# Neural-network predictions for materials that may not exist (not calculations)

When IrRhV$_{2}$O$_{8}$ (P1, No. 1) (temperature: 300 K) is calculated with ML-r2SCAN meta-GGA, the phonon thermal conductivity of the isotopically pure crystal is 14 W/m-K.
When TeSeO6 (R-3) (at 300 K) is calculated with ML-r²SCAN+rVV10, the phonon thermal conductivity of the isotopically pure crystal is 35 W/m-K.
We ran ML-r2SCAN meta-GGA on CuH$_{2}$PS$_{4}$ (P1, No. 1) (temperature: 300 K) and found that its phonon thermal conductivity of the isotopically pure crystal is 2.2 W/m-K.
When LaAsSe$_{4}$ (P2$_{1}$/c, No. 14) (temperature: 300 K) is calculated with ML-r2SCAN meta-GGA, the phonon thermal conductivity of the isotopically pure crystal is 0.8 W/m-K.